Output of a DFT surrogate for materials that may not exist.

Ge in dilute solid solution in Ir (iridium) (space group Fm3̄m, #225) was studied in ML-r²SCAN, where its E_sol relative to the pure solute element equals 0.5 eV.
Within ML-r²SCAN, a-Si₀.₅₇Al₀.₃₈Sr₀.₀₅O₁.₇₆ (remark: a learned potential made the glass) is found to have a form. energy of -3.0 eV per atom.
ZnAl₃Sb₃S (space group Pmn2₁, #31) was studied in ML-HSEsol, where its εs equals 11.
a-YMgOxNy (Y:Mg = 70:30, O:N = 59:41) was studied in ML-r2SCAN+rVV10 (remark: a learned potential made the glass), where its energy of formation from the elements equals -2.6 eV per atom.
Within ML-r²SCAN, Ga₂AsSb(110) with an iridium ditelluride overlayer is found to have an interface energy of 0.4 J/m2.
Within ML-r²SCAN, VGaFe₇B₅ (space group P3̄m1, #164) is found to have a modulus of rigidity of 126 GPa.
Ti₅CN₄ (space group I4/m, #87) was studied in ML-r²SCAN, where its modulus of rigidity equals 206 GPa.
Within ML-r2SCAN+rVV10, rhombohedral calcium carbonate (101̄4) deposited on trigonal Sb₂Te(0001) (remark: this method failed a lab check) is found to have a work of separation (WoS) of 0.3 J/m2.
AgMgGe₂₂O₄₆ (space group P2/m, #10) was studied in ML-r²SCAN, where its B0 equals 233 GPa.
a β-Al₀.₂₅In₀.₂₅Ga₁.₅O₃/β-(AlₓGa₁₋ₓ)₂O₃ (x = 0.375) heterostructure, strained to β-Al₀.₇₅In₀.₂₅GaO₃ (010) was studied in an ML model of a dielectric-dependent hybrid + SOC (remark: this method failed a lab check), where its valence band offset of β-Al₀.₂₅In₀.₂₅Ga₁.₅O₃ with respect to β-Al₀.₇₅Ga₁.₂₅O₃ equals 0.0 eV.
Lu3SiSe2 (space group Immm) was studied in ML-r²SCAN, where its plasma frequency ωp equals 4.3 eV.
Within ML-r2SCAN+rVV10 with HSE06 band edges, the calcium titanate (100)/nickel(111) interface is found to have a φBn of 0.2 eV.
the osmium diboride (110)/CuZn(110) interface was studied in ML-r2SCAN+rVV10 (remark: this method failed a lab check), where its interfacial cleavage energy equals 3.1 J/m2.
A neutral missing Sc atom (v_{Sc}) in Sc₄Fe₄Ni₁₀Rh₇W (space group Pnma, #62) (under scandium-rich conditions) was studied in ML-r²SCAN, where its formation energy equals 4.0 eV.
the Ti₈C₅O₄(201̄) surface (space group C2/m, #12) was studied in ML-r²SCAN, where its r²SCAN adsorption energy of H equals 0.1 eV.
Within ML-r2SCAN+rVV10 with HSE06 band edges, a hexagonal scandium monotelluride (101̄0) contact to cubic Ca₃BiN(110) (remark: this method failed a lab check) is found to have a φBn of 1.0 eV.
the a-Hf₀.₈Si₀.₂O₁.₂/4H-SiC interface was studied in ML-r2SCAN with hybrid band edges (remark: a learned potential made the glass; this method failed a lab check), where its CBO (Hf₀.₈Si₀.₂O₁.₂ relative to 4H-SiC) equals 0.9 eV.
a ZnS₀.₂₅Se₀.₆₂₅Te₀.₁₂₅/gallium arsenide heterostructure, strained to GaAs (001) was studied in ML-HSE06 + SOC (remark: this method failed a lab check), where its conduction band offset of GaAs with respect to ZnS₀.₂₅Se₀.₆₂₅Te₀.₁₂₅ equals -0.1 eV.
MgZr₂Ta₆O₂₀ (space group P3, #143) was studied in ML-HSE, where its predicted E_gap equals 4.8 eV.
Within ML-r²SCAN, c-BN(001) with a ditungsten boride overlayer is found to have an interface energy of 4.5 J/m2.
the Ta₇NbSi₄Sb₃(001) surface (space group I4/mmm, #139) was studied in ML-r2SCAN+rVV10, where its work function φ equals 4.8 eV.
Pd₂PtIn (space group P4/mmm, #123) was studied in ML-r²SCAN, where its ΔEf equals -0.5 eV per atom.
Within ML-r2SCAN+U, Co₂Mn₄O₁₁ (space group C2/c, #15) is found to have a predicted E_gap of 1.3 eV.
Within ML-r²SCAN, a dilute U solute in V (space group Im-3m) is found to have an E_sol relative to the pure solute element of 1.1 eV.